Rough figures, taken from calculations and perturbed at random

* monoclinic ZrO2, complex of a Mg_Zr substitution and a Si_Zr substitution: approximate HSE06 (remark: the host may rearrange around Mg_Zr–Si_Zr(+1); a lower state of Mg_Zr–Si_Zr(+1) may be missing; the host may rearrange around Mg_Zr–Si_Zr(0)) transition level below conduction band (+1/0) 3.97 eV
* hexagonal La2O3, nearest-neighbour pair of Y occupying one La site and Sr on the La sublattice: approximate HSE06 distance of the 0/-1 level below the conduction band 4.7 eV
* rutile SnO2, 1NN complex of one Zn atom in place of a host Sn atom with the Zn_Sn substitutional defect: approximate HSE06 (remark: the host may rearrange around Zn_Sn–Zn_Sn(0); the host may rearrange around Zn_Sn–Zn_Sn(-1)) E_C − ε(0/-1) 1.49 eV
* cubic diamond (C), nearest-neighbor pair of a C atom at an interstitial site and Mg replacing a C atom: approximate HSE06 (remark: Mg_C–C_i(+1) has rearranged away from the named sites) CBM-referenced depth of ε(+1/-1) 2.38 eV